Formula	Space group	Theory	Remark	Result
CaSr₂BaAs₄	P6̄2m	ML-r²SCAN and r²SCAN+rVV10	-	ion-clamped dielectric constant 7.69
ZnO/Ga₀.₆₂₅In₀.₃₇₅N heterojunction, pseudomorphic on GaN(0001)	-	ML-HSE06+SOC	this method failed a lab check	valence band step from In₀.₃₇₅Ga₀.₆₂₅N to ZnO -0.27 eV